monolayer BiOCl on PdTe2
functional: ML-r²SCAN+rVV10 with HSE06 band edges
remark: this method failed a lab check
n-type SBH: 0.11 eV

europium tantalum iridium oxide EuTa4Ir2O16 [P4/mmm, no. 123], (101) surface plane
functional: ML-LDA
surface energy σ: 1.39 J m-2